Within ML-r2SCAN+rVV10, Na2LiTaSe4 (P-42m) is found to have a hole mass of 2.0 m_e.

The (021) facet of SnAl3 (Pmmn, No. 59) was studied in ML-r2SCAN+rVV10, where its work function equals 4.2 eV.